{"formula": "a-In–Sn–Al–Ga–O (20.1 at.% In, 10.2 at.% Sn, 4.6 at.% Al, 3 at.% Ga and 62 at.% O)", "xc": "ML-r2SCAN+rVV10", "remark": "a learned potential made the glass", "tensile modulus [GPa]": 117}
{"formula": "scheelite ZrGeO₄(001) covered by orthorhombic SnS(100)", "xc": "ML-r2SCAN+rVV10 with HSE06 band edges", "valence band discontinuity ΔEv (positive if higher in SnS) [eV]": 4.06}
{"formula": "La2SnS5", "sg": "Pbam", "case": "at 300 K", "xc": "ML-r²SCAN", "phonon thermal conductivity of the isotopically pure crystal [W m-1 K-1]": 2.31}
{"formula": "monoclinic W₂ZnO₇", "sg": "P2₁/m, no. 11", "xc": "ML-r2SCANh", "static k value": 21.4}
{"formula": "Pnma GeS(100) on Pm-3m AuZn(110)", "xc": "ML-r2SCAN+rVV10", "remark": "this method failed a lab check", "W_sep [J/m^2]": 0.71}
{"formula": "tetragonal Be₅Lu₁₀Te₈O₁₂", "sg": "I-42d, no. 122", "xc": "ML-HSE06", "remark": "without LO-TO splitting", "top zone-centre optical mode [1/cm]": 915}
{"formula": "monoclinic Zn₂BiLi₃O₆ (201) surface", "sg": "C2/m, no. 12", "case": "from the bulk band edges", "xc": "ML-HSE06", "E_vac − E_VBM [eV]": 6.96}
{"formula": "TiN(001) on Y2Si2O7(111) (thortveitite structure)", "xc": "ML-r2SCAN+rVV10 with HSE06 band edges", "Ec − EF at the interface [eV]": 1.56}
{"formula": "a-Hf–Zr–Sc–Y–O–N (25 at.% Hf, 6.4 at.% Zr, 5.6 at.% Sc, 2.8 at.% Y, 30.1 at.% O and 30.1 at.% N)", "xc": "ML-r²SCAN", "remark": "a learned potential made the glass", "dielectric constant κ (static)": 25.1}
{"formula": "a-Ga–Zn–W–O (22.9 at.% Ga, 11.9 at.% Zn, 4.7 at.% W and 60.5 at.% O)", "xc": "ML-r²SCAN", "remark": "a learned potential made the glass", "dielectric constant κ (static)": 12.0}
{"formula": "tetragonal Re₄Ti₂NSb (110) surface", "sg": "P4/mmm, no. 123", "xc": "ML-r²SCAN", "surface energy σ [J/m^2]": 1.95}
{"formula": "triclinic Ta₂BaF₁₂", "sg": "P1, no. 1", "xc": "ML-HSE06", "remark": "without LO-TO splitting", "top zone-centre optical mode [1/cm]": 718}
{"formula": "Zr8Ti3Fe2NiN2", "sg": "Cm", "case": "neutral Zr vacancy, Zr-rich", "xc": "ML-r²SCAN", "defect formation enthalpy ΔHf [eV]": 2.85}
{"formula": "tetragonal MgSrNF", "sg": "P4/nmm, no. 129", "case": "substitutional Sc impurity at the N site", "xc": "ML-HSE06", "remark": "further charges may be stable", "trap level Et − Ev (0/+) [eV]": 2.23}
{"formula": "triclinic NaCo₄P₃O₁₂", "sg": "P-1, no. 2", "xc": "ML-r2SCAN+U", "effective mass (holes) [m₀]": 11.8}
{"formula": "hexagonal K₂S (0001) surface", "sg": "P6₃/mmc, no. 194", "case": "from the bulk band edges", "xc": "ML-HSE06", "E_vac − E_VBM [eV]": 2.97}
{"formula": "orthorhombic MnPtAl (041) surface", "sg": "Cmcm, no. 63", "xc": "ML-r²SCAN", "surface energy σ [J/m^2]": 1.56}
{"formula": "H-terminated diamond(001) contacted by Hf", "xc": "ML-r2SCAN with HSE06 band edges", "remark": "this method failed a lab check", "Ec − EF at the interface [eV]": 4.57}
{"formula": "Rh(001) on Ti-ended Ti2SnC(0001) (211 MAX structure)", "xc": "ML-r2SCAN+rVV10", "remark": "this method failed a lab check", "W_sep [J/m^2]": 6.30}
{"formula": "rhombohedral Rb₂C₂O₄", "sg": "R3, no. 146", "xc": "ML-r²SCAN", "static k value": 5.24}
{"formula": "tetragonal MgEuCs₂Sb₂", "sg": "P-4m2, no. 115", "xc": "ML-r2SCAN+rVV10", "conduction-band effective mass [m₀]": 0.44}
{"formula": "AlAs(001) contacted by ScCu₂Ga", "xc": "ML-r²SCAN", "interfacial energy [J/m^2]": 0.19}
{"formula": "monoclinic La₂P₂Se₆", "sg": "P2₁/c, no. 14", "case": "substitutional Sb impurity at the Se site", "xc": "ML-r2SCAN+rVV10 with HSE06 band edges", "remark": "further charges may be stable", "trap level Et − Ev (-/0) [eV]": 1.10}
{"formula": "cubic LaTe(100) on tetragonal Cu₂HgGeS₄(001)", "xc": "ML-r2SCAN+rVV10 with HSE06 band edges", "remark": "this method failed a lab check", "Ec − EF at the interface [eV]": 0.34}
{"formula": "La2Ca9Sc", "sg": "P4/mmm", "xc": "ML-r²SCAN", "bulk modulus [GPa]": 19.9}
{"formula": "largely disordered Tl/a-HfO₂ interface", "xc": "ML-r²SCAN", "remark": "a learned potential made the glass", "work per unit area to separate the interface without relaxation [J/m^2]": 0.32}
{"formula": "monoclinic Cd₃Rb₂Br₈", "sg": "C2/m, no. 12", "xc": "ML-HSE06", "estimated E_gap [eV]": 4.20}
{"formula": "monoclinic MoTiZnBi₂O₉", "sg": "Cm, no. 8", "xc": "ML-r2SCAN+rVV10", "shear modulus G [GPa]": 46.2}
{"formula": "amorphous Ti51Ba25Ta24 oxide", "xc": "ML-r2SCAN with HSE06's shift", "remark": "a learned potential made the glass; this method failed a lab check", "estimated Tauc band gap [eV]": 4.38}
{"formula": "orthorhombic Sn₁₅FeSe₁₆ (010) surface", "sg": "Fmm2, no. 42", "xc": "ML-r2SCAN+rVV10", "surface energy σ [J/m^2]": 0.34}
{"formula": "amorphous Ge45Se36Te10S9", "xc": "ML-r2SCAN+rVV10", "remark": "a learned potential made the glass", "formation energy [eV/atom]": -0.11}
{"formula": "orthorhombic FP", "sg": "P2₁2₁2₁, no. 19", "case": "substitutional N impurity at the P site", "xc": "ML-DD-RSH-CAM", "remark": "further charges may be stable", "trap level Et − Ev (0/+) [eV]": 0.91}